Rough figures, taken from calculations and perturbed at random

germanium, P-vacancy complex (P_Ge–Va_Ge) by approximate DFT-HSE06 => transition level above valence band (0/-1) -0.31 eV